Surrogate-model predictions

[estimated r2SCAN+rVV10] ZnGeN2(010)/cubic CdSe(110) interface: work of separation W_sep = 0.7 J m-2
[estimated r2SCAN+rVV10] cubic GaN(111)B/BaSb2O6(11-20) interface: work of separation W_sep = 2.2 J m-2